Output of a DFT surrogate for known or invented materials (not calculations)

With ML-RPBE, we obtain for Rh5Ga4Al15Ti2(110) surface (space group No. 89) an adsorption energy of H by RPBE of -0.38 eV.